Surrogate-model predictions

estimated HSE06 run on 4H-SiC, interstitial F atom and one Bi atom in place of a host C atom side by side finished: complex binding energy for total charge +2 = 0.5 eV